Surrogate-model predictions

We ran estimated DFT-r2SCAN on interstitial Sn diffusion in 4H-silicon carbide (q = +4) and found that its migration barrier is 3.5 eV.

When migration of the Y$_\text{Ca}$–V$_\text{Ca}$ pair in fluorite-type calcium fluoride (q = -1) is calculated with ML-DFT-r2SCAN, the migration barrier is 2.64 eV.

When interstitial As diffusion in zircon-type ZrSiO$_{4}$ (q = +3) is calculated with ML-DFT-r2SCAN, the migration barrier is 1.29 eV.

We ran ML-DFT-HSE06 on Pt migration by the interstitial mechanism in HfSiO4 (I41/amd) (zircon-type, charge +1) and found that its migration barrier is 0.84 eV.

When Se migration by the interstitial mechanism in TiO2 (P42/mnm) (rutile, charge +2) is calculated with estimated DFT-r2SCAN, the migration barrier is 1.18 eV.

We ran ML-DFT-r2SCAN on interstitial N diffusion in zinc-blende gallium phosphide (q = -2) and found that its migration barrier is 1.29 eV.

When H migration by the interstitial mechanism in InP (F-43m) (zinc-blende, charge -1) is calculated with ML-DFT-r2SCAN, the migration barrier is 1.11 eV.

We ran ML-estimated DFT-r2SCAN on interstitial Fe diffusion in rhombohedral lanthanum aluminate (q = +2) and found that its migration barrier is 1.91 eV.

When P migration by the vacancy mechanism in MgO (Fm-3m) (rock-salt, on O's site, paired with a vacancy of O, charge -1) is calculated with ML-predicted DFT-r2SCAN, the migration barrier is 4.92 eV.

We ran ML-DFT-r2SCAN on Au migration by the interstitial mechanism in GaSb (F-43m) (zinc-blende, charge +1) and found that its migration barrier is 0.32 eV.

We ran ML-DFT-r2SCAN on Co migration by the interstitial mechanism in Al2O3 (C2/m) (θ-phase, charge +2) and found that its migration barrier is 0.46 eV.

We ran ML-DFT-r2SCAN on interstitial Cu diffusion in α-quartz germanium dioxide (q = 0) and found that its migration barrier is 0.3 eV.

We ran ML-estimated DFT-HSE06 on migration of the N$_\text{Te}$–V$_\text{Te}$ pair in zinc-blende cadmium telluride (q = -1) and found that its migration barrier is 1.91 eV.

We ran ML-estimated DFT-r2SCAN on migration of the Hf$_\text{Y}$–V$_\text{Y}$ pair in rhombohedral yttrium oxyfluoride (q = -2) and found that its migration barrier is 3.32 eV.

When interstitial As diffusion in zinc-blende ZnS (q = +3) is calculated with estimated DFT-HSE06, the migration barrier is 1.22 eV.

We ran ML-DFT-HSE06 on interstitial Pt diffusion in rhombohedral lithium tantalate (q = +2) and found that its migration barrier is 2.2 eV.

When migration of the Lu$_\text{C}$–V$_\text{C}$ pair in diamond-cubic carbon (q = +1) is calculated with estimated DFT-r2SCAN, the migration barrier is 9.86 eV.

When interstitial Hf diffusion in zinc-blende boron arsenide (q = 0) is calculated with ML-estimated DFT-HSE06, the migration barrier is 2.75 eV.

We ran estimated DFT-r2SCAN on Br migration by the interstitial mechanism in Ga2O3 (C2/m) (β-phase, charge +3) and found that its migration barrier is 0.64 eV.

When migration of the N$_\text{O}$–V$_\text{O}$ pair in polar orthorhombic hafnium oxide (q = +1) is calculated with surrogate DFT-r2SCAN, the migration barrier is 1.24 eV.

When interstitial Br diffusion in zinc-blende boron nitride (q = -1) is calculated with ML-DFT-r2SCAN, the migration barrier is 2.54 eV.

We ran ML-predicted DFT-r2SCAN on interstitial Al diffusion in monoclinic zirconia (q = +3) and found that its migration barrier is 2.22 eV.

We ran ML-DFT-r2SCAN on interstitial Ga diffusion in diamond-cubic silicon (q = 0) and found that its migration barrier is 1.12 eV.

When interstitial vanadium diffusion in garnet YAG (q = +5) is calculated with estimated DFT-r2SCAN, the migration barrier is 1.48 eV.